Within ML-r²SCAN+rVV10, Ag₂NaPBr₆ (R3̄, No. 148) is found to have an effective mass of a hole (m*h) of 2.91 mₑ.

Within ML-HSE06 with spin–orbit coupling, the Si₀.₀₃₁₂₅Ge₀.₉₆₈₇₅/gallium phosphide interface, pseudomorphic on GaAs(001) (remark: this method failed a lab check) is found to have a conduction band discontinuity ΔEc (positive if higher in GaP) of -0.03 eV.

amorphous Lu0.8Hf0.2O1.6 on 3C-SiC was studied in ML-r²SCAN with hybrid band edges (remark: a learned potential made the glass; this method failed a lab check), where its conduction-band offset ΔEc (Lu₀.₈Hf₀.₂O₁.₆ relative to 3C-SiC) equals 2.79 eV.

the zinc fluoride (100)/hafnium trisulfide (001) interface was studied in ML-r²SCAN+rVV10 with HSE06 band edges, where its valence band discontinuity ΔEv (positive if higher in ZnF₂) equals -3.64 eV.

Co₃V₂O₈ (Cmc2₁, No. 36) was studied in ML-DFT-r2SCAN, where its average linear thermal expansivity at room temperature equals 7.9 ppm/K.

CuAs₂O₆ (C2/m, No. 12) was studied in ML-DFT-r2SCAN, where its high-frequency dielectric constant ε∞ equals 4.48.

the Al₀.₁₂₅Ga₀.₈₇₅As₀.₃₇₅Sb₀.₆₂₅/In₀.₃₁₂₅Al₀.₆₈₇₅As interface, pseudomorphic on InP(001) was studied in ML-HSE06 with spin–orbit coupling (remark: this method failed a lab check), where its valence band discontinuity ΔEv (positive if higher in Al₀.₁₂₅Ga₀.₈₇₅As₀.₃₇₅Sb₀.₆₂₅) equals 0.79 eV.

a (321)-oriented Sc₄CoPd₃ surface (Im3̄m, No. 229) was studied in ML-DFT-r2SCAN, where its vacuum work function equals 3.46 eV.

Within ML-DFT-r2SCAN, crystalline Cr3Ru on amorphous Al2O3 (remark: a learned potential made the glass; this method failed a lab check) is found to have a Φm,eff of 4.39 eV.

Within ML-r²SCAN on a learned potential's paths, migration of the W vacancy in Mn₃WO₆ (R3̄, No. 148) (ion charge: 2, path: the easiest) is found to have a migration barrier of 2.11 eV.

Within ML-r²SCAN+rVV10, the cobalt monoboride (210)/magnesium antimonide (0001) interface (remark: this method failed a lab check) is found to have an ideal work of separation (W_sep) of 1.65 J/m².

Pd in dilute solid solution in Ag (P6₃/mmc, No. 194) was studied in ML-DFT-r2SCAN, where its E_sol relative to the pure solute element equals -0.14 eV.

bilayer ZnPSe3 was studied in ML-r²SCAN+rVV10 (remark: this method failed a lab check), where its work of adhesion (Wad) equals 0.260 J/m².

Rb₂CeCuF₈ (P1̄, No. 2) was studied in ML-DFT-r2SCAN, where its formation energy per atom equals -3.19 eV per atom.

Within ML-DFT-PBEsol, NbBeLa (P6₃/mmc, No. 194) is found to have an intrinsic resistivity at 300 K of 63 μΩ cm.

Within ML-DFT-r2SCAN, the niobium diboride/silicon(001) contact is found to have an interface energy E_int of 1.51 J/m².

HgBiO₂Cl (Cmcm, No. 63) was studied in ML-DFT-HSE06, where its predicted electronic band gap equals 3.06 eV.

Within an ML model of a dielectric-dependent hybrid with spin–orbit coupling, Ba0.5Ca0.5Hf0.25Ti0.75O3/SrZr0.5Sn0.5O3 on LaAl0.75Sc0.25O3(001) (remark: this method failed a lab check) is found to have a valence band discontinuity ΔEv (positive if higher in Ba₀.₅Ca₀.₅Hf₀.₂₅Ti₀.₇₅O₃) of 0.73 eV.

Zn3Ni on amorphous Al2O3 with 4.5 O/nm² between them was studied in ML-DFT-r2SCAN (remark: a learned potential made the glass), where its unrelaxed work of separation equals 2.61 J/m².

amorphous silicon-hydrogen (68 at.% Si and 32 at.% H, ρ = 2.238 g/cm³) was studied in ML-r²SCAN+rVV10 (remark: a learned potential made the glass), where its energy of formation from the elements equals 0.24 eV per atom.

a (112)-oriented LaScAs₄S₂ surface (P4/mmm, No. 123) was studied in ML-DFT-PBEsol, where its vacuum work function equals 4.15 eV.

Within ML-r²SCAN with HSE06 band edges, an In self-interstitial (Inᵢ) in In₂Os₂S₇ (Fd3̄m, No. 227) (at the allowed chemical potentials that minimize its formation energy) (remark: further charges may be stable) is found to have an E_form (EF at midgap) of 2.15 eV.

In0.625Ga0.375As/GaAs0.0625Sb0.9375 on InP(110) was studied in ML-HSE06 with spin–orbit coupling (remark: this method failed a lab check), where its valence band discontinuity ΔEv (positive if higher in In₀.₆₂₅Ga₀.₃₇₅As) equals -0.78 eV.

Within ML-r²SCAN+rVV10 with HSE06 band edges, scandium trialuminide (111) on top of yttrium oxyfluoride (0001) is found to have an n-type SBH of 2.32 eV.

Within ML-DFT-r2SCAN, Ta2Ni on diamond(110) is found to have an interface energy E_int of 3.47 J/m².

Within ML-DFT-r2SCAN, Bi2ZnSe4 (R-3m) is found to have a predicted electronic band gap of 0.77 eV.

amorphous Ga₀.₁₉Ge₀.₁₂Si₀.₃Te₀.₃₁Se₀.₀₈ was studied in ML-r²SCAN+D3 (remark: a learned potential made the glass), where its form. energy equals -0.10 eV per atom.

Si at the Al position (SiAl) in Mg₃Al₁₄O₂₄ (Cm, No. 8) (at the allowed chemical potentials that minimize its formation energy) was studied in ML-r²SCAN with HSE06 band edges (remark: further charges may be stable), where its E_form (EF at midgap) equals -0.04 eV.

amorphous As₀.₅₆S₀.₄₄ was studied in an ML model of a learned potential, where its mass density (ρ) equals 3.37 g/cm³.

aluminum(111) on top of Si-ended pentatungsten trisilicide (110) was studied in ML-r²SCAN+rVV10 (remark: this method failed a lab check), where its separation work equals 2.31 J/m².

Within ML-DFT-r2SCAN, the zirconium monoarsenide/AlGaN₂(0001) contact is found to have an interface energy E_int of 0.49 J/m².

Within ML-r²SCAN+rVV10, Lu2CAt2 (P-3m1) is found to have a predicted electronic band gap of 0.35 eV.